Learned estimates of DFT results for real and hypothetical materials (not simulated directly):

According to ML-r²SCAN, Y3OPd12 (space group No. 123) has an imaginary dielectric function ε2 (interband only) at 5 eV of 8.8. At the ML-r²SCAN level, the magnesium hafnium boride MgHf3B8 (space group No. 65) shows an imaginary dielectric function ε2 (interband only) at 5 eV of 8.5. At the ML-r²SCAN level, Ca4Ga3Pd intermetallic (space group No. 146) shows an imaginary dielectric function ε2 (interband only) at 5 eV of 4.75. According to ML-r²SCAN, Ca2AgAu2 (space group Immm) has an imaginary dielectric function ε2 (interband only) at 5 eV of 5.00. According to ML-r²SCAN, Y3Ni4Te4 (space group Immm) has an imaginary dielectric function ε2 (interband only) at 5 eV of 8.38. According to ML-r²SCAN, the scandium gold oxide ScAu3O (space group No. 129) has an imaginary dielectric function ε2 (interband only) at 5 eV of 6.45. According to ML-r²SCAN, the yttrium iron germanide YFe3Ge3 (space group No. 148) has an imaginary dielectric function ε2 (interband only) at 5 eV of 10.5. At the ML-r²SCAN level, the tungsten molybdenum silicide W4MoSi (space group No. 129) shows an imaginary dielectric function ε2 (interband only) at 5 eV of 17.9. At the ML-r2SCAN+rVV10 level, Y4SbS3 (space group P63/mmc) shows an imaginary dielectric function ε2 (interband only) at 5 eV of 5.46. According to ML-r²SCAN, MgGe (space group Cm) has an imaginary dielectric function ε2 (interband only) at 5 eV of 6.94. At the ML-r²SCAN level, LaSc3Sn2 intermetallic (space group No. 189) shows an imaginary dielectric function ε2 (interband only) at 5 eV of 8.5. According to ML-r²SCAN, Sc3OB3 (space group No. 63) has an imaginary dielectric function ε2 (interband only) at 5 eV of 6.78. At the ML-r²SCAN level, the nickel iron carbide NiFe2C4 (space group No. 139) shows an imaginary dielectric function ε2 (interband only) at 5 eV of 6.75. According to ML-r²SCAN, Nb3Cu intermetallic (space group No. 129) has an imaginary dielectric function ε2 (interband only) at 5 eV of 15.3. According to ML-r²SCAN, the magnesium platinum antimonide Mg2Pt5Sb (space group No. 139) has an imaginary dielectric function ε2 (interband only) at 5 eV of 6.78. According to ML-r²SCAN, the rhodium zinc phosphide RhZnP (space group No. 62) has an imaginary dielectric function ε2 (interband only) at 5 eV of 10.0. According to ML-r²SCAN, SrCo4In6 (space group I-42m) has an imaginary dielectric function ε2 (interband only) at 5 eV of 6.36. According to ML-r²SCAN, Ba4La2Si6Ni3Rh7 (space group No. 164) has an imaginary dielectric function ε2 (interband only) at 5 eV of 5.94. According to ML-r²SCAN, the nickel aluminum sulfide Ni2AlS4 (space group No. 227) has an imaginary dielectric function ε2 (interband only) at 5 eV of 5.11. According to ML-r²SCAN, AuGe (space group Imm2) has an imaginary dielectric function ε2 (interband only) at 5 eV of 5.87. According to ML-r²SCAN, the tantalum cobalt arsenide TaCoAs (space group No. 62) has an imaginary dielectric function ε2 (interband only) at 5 eV of 11.6. At the ML-r²SCAN level, Zr3NiB3 (space group Cmcm) shows an imaginary dielectric function ε2 (interband only) at 5 eV of 9.5. According to ML-r²SCAN, MoRh7 (space group Fm-3m) has an imaginary dielectric function ε2 (interband only) at 5 eV of 4.91. According to ML-r²SCAN, RuCr2Pt4 intermetallic (space group No. 71) has an imaginary dielectric function ε2 (interband only) at 5 eV of 6.95.